Rough figures, taken from calculations and perturbed at random

Task: estimate the approximate DFT-HSE06 result for the Ca-Sn pair (Ca_Hf–Sn_Hf) in m-HfO2 (remark: the host may rearrange around Ca_Hf–Sn_Hf(0)).
Answer: transition level below conduction band (0/-2) 4.48 eV

Task: estimate the approximate DFT-HSE06 result for the La-La pair (La_Zr–La_Zr) in zircon (ZrSiO4).
Answer: binding energy (positive if they attract) (Fermi level at the valence band's top) 0.16 eV

Q: What does approximate DFT-HSE06 give for the Mg-Sr pair (Mg_Zr–Sr_Zr) in monoclinic ZrO2?
A: The binding energy (positive if they attract) (Mg_Zr(-2) + Sr_Zr(-2) → Mg_Zr–Sr_Zr(-4)) is -0.75 eV.

Task: estimate the approximate DFT-HSE06 result for the Na-vacancy pair (Na_Mg–V_O) in MgO.
Answer: binding energy (positive if they attract) (Na_Mg(-1) + v_O(+2) → Na_Mg–v_O(+1)) 1.51 eV

Q: What does approximate DFT-HSE06 give for the Cd-Ge pair (Cd_Ga–Ge_Ga) in GaN?
A: The binding energy (positive if they attract) (Fermi level at the conduction band's bottom) is 0.5 eV.

Task: estimate the approximate DFT-HSE06 result for the F-Zn pair (F_O–Zn_Sn) in rutile SnO2.
Answer: transition level above valence band (+1/0) 0.31 eV

Q: What does approximate DFT-HSE06 give for the Mg-N pair (Mg_Al–N_O) in rhombohedral LaAlO3 (R-3c, No. 167)?
A: The binding energy (positive if they attract) (Mg_Al(-1) + N_O(-1) → Mg_Al–N_O(-2)) is -0.31 eV.

Task: estimate the approximate DFT-HSE06 result for the Sr-Y pair (Sr_Hf–Y_Hf) in monoclinic ordered Hf0.5Zr0.5O2 (Pc, No. 7) (alloy in an ordered configuration) (remark: the host may rearrange around Sr_Hf–Y_Hf(+1)).
Answer: transition level above valence band (+1/0) 0.82 eV

Q: What does approximate DFT-HSE06 give for the O-vacancy pair (O_N–V_N) in AlN?
A: The transition level below conduction band (+1/0) is 1.64 eV.

Task: estimate the approximate DFT-HSE06 result for the Mg-O pair (Mg_Si–O_i) in 4H-SiC.
Answer: transition level above valence band (0/-1) 0.82 eV

Task: estimate the approximate DFT-HSE06 result for C hopping between interstitial positions in cubic Y2O3 (Ia-3, No. 206) (bixbyite, +4 charge state).
Answer: migration barrier (in all three dimensions) 2.12 eV

Q: What does approximate DFT-HSE06 give for the Cu-Li pair (Cu_Zn–Li_i) in ZnO?
A: The binding energy (positive if they attract) (Cu_Zn(0) + Li_i(+1) → Cu_Zn–Li_i(+1)) is 0.35 eV.

Q: What does approximate DFT-HSE06 give for the Ga-Pt pair (Ga_Si–Pt_Si) in Si?
A: The binding energy (positive if they attract) (Ga_Si(-1) + Pt_Si(+2) → Ga_Si–Pt_Si(+1)) is 1.05 eV.

Task: estimate the approximate DFT-HSE06 result for the C-Ga pair (C_Al–Ga_Al) in alpha-Al2O3 (R-3c, No. 167).
Answer: binding energy (positive if they attract) (C_Al(+2) + Ga_Al(0) → C_Al–Ga_Al(+2)) 0.29 eV

Q: What does approximate DFT-r2SCAN give for vacancy-assisted diffusion of substitutional Zr on Al sites in Al?
A: The migration barrier (in all three dimensions) is 1.38 eV.

Q: What does approximate DFT-HSE06 give for the C-N pair (C_Ge–N_Ge) in Ge?
A: The binding energy (positive if they attract) (between neutral defects) is 0.77 eV.

Q: What does approximate DFT-r2SCAN give for vacancy-assisted diffusion of substitutional vanadium on Au sites in Au?
A: The migration barrier (in all three dimensions) is 0.76 eV.

Q: What does approximate DFT-HSE06 give for the Te-Zn pair (Te_As–Zn_Ga) in CuAu-I ordered In0.5Ga0.5As (P-4m2, No. 115) (alloy in an ordered configuration)?
A: The binding energy (positive if they attract) (Te_As(+1) + Zn_Ga(-1) → Te_As–Zn_Ga(0)) is 1.12 eV.

Q: What does approximate DFT-HSE06 give for the C-vacancy pair (C_P–V_In) in InP (remark: C_P–v_In(0) can rearrange into a lower defect; C_P–v_In can rearrange into a lower defect; v_In(0) can rearrange into a lower defect; the host may rearrange around v_In(0); v_In can rearrange into a lower defect)?
A: The binding energy (positive if they attract) (between neutral defects) is 1.84 eV.

Q: What does approximate DFT-HSE06 give for the Y-vacancy pair (Y_Hf–V_O) in zircon-type HfSiO4?
A: The transition level below conduction band (-1/-2) is 0.44 eV.

Task: estimate the approximate DFT-HSE06 result for the vacancy-H pair (V_Mo–H_i) in 2H-MoS2 (P6_3/mmc, No. 194).
Answer: binding energy (positive if they attract) (v_Mo(-1) + H_i(+1) → v_Mo–H_i(0)) 1.39 eV

Q: What does approximate DFT-r2SCAN give for Au migration by the interstitial mechanism in CaF2 (Fm-3m) (fluorite-type, charge +1)?
A: The migration barrier (in all three dimensions) is 0.31 eV.

Task: estimate the approximate DFT-r2SCAN result for H hopping between interstitial positions in CdTe (-1 charge state).
Answer: migration barrier (in all three dimensions) 1.15 eV

Q: What does approximate DFT-HSE06 give for the Ca-vacancy pair (Ca_Ga–V_O) in monoclinic Ga2O3?
A: The binding energy (positive if they attract) (Ca_Ga(-1) + v_O(0) → Ca_Ga–v_O(-1)) is 0.58 eV.

Q: What does approximate DFT-HSE06 give for the vacancy-vacancy pair (V_Se–V_Zn) in ZnSe (remark: the host may rearrange around v_Se–v_Zn(+2))?
A: The transition level above valence band (+2/+1) is 0.04 eV.

Task: estimate the approximate DFT-HSE06 result for the Mg-Si pair (Mg_In–Si_In) in bixbyite In2O3.
Answer: binding energy (positive if they attract) (Mg_In(-1) + Si_In(+1) → Mg_In–Si_In(0)) 0.43 eV

Task: estimate the approximate DFT-HSE06 result for the Mg-N pair (Mg_Sc–N_O) in cubic Sc2O3.
Answer: binding energy (positive if they attract) (Mg_Sc(-1) + N_O(+2) → Mg_Sc–N_O(+1)) 0.67 eV

Q: What does approximate DFT-HSE06 give for the vacancy-H pair (V_Ti–H_i) in antiferrodistortive SrTiO3 (remark: sensitive to the host's soft mode; the perfect host can distort, which the reference lacks; the host may rearrange around v_Ti–H_i(+1); the host may rearrange around v_Ti(0); v_Ti can rearrange into a lower defect)?
A: The binding energy (positive if they attract) (v_Ti(0) + H_i(+1) → v_Ti–H_i(+1)) is 1.25 eV.

Task: estimate the approximate DFT-r2SCAN result for In migration by the interstitial mechanism in GeO2 (P3121) (α-quartz, charge +1) (remark: The lowest form's or the saddle's largest moves, in the smaller cell and then in HSE06, add up to over 0.8 Å, so HSE06's value is less sure).
Answer: migration barrier (along [0 0 1]) 0.59 eV

Task: estimate the approximate DFT-r2SCAN result for Cr hopping between interstitial positions in hexagonal BeO (P6_3mc, No. 186) (wurtzite, neutral, unpaired electrons: 4).
Answer: migration barrier (in all three dimensions) 1.43 eV

Q: What does approximate DFT-HSE06 give for Li on Zn's site next to Zn on Ga's site in InGaZnO4 (P2/m) (an ordered alloy)?
A: The transition level above valence band (0/-1) is 0.27 eV.

Q: What does approximate DFT-HSE06 give for the vacancy-H pair (V_La–H_i) in hexagonal La2O3 (P-3m1, No. 164) (remark: the host may rearrange around v_La–H_i(+1); the host may rearrange around v_La(0))?
A: The binding energy (positive if they attract) (v_La(0) + H_i(+1) → v_La–H_i(+1)) is 0.88 eV.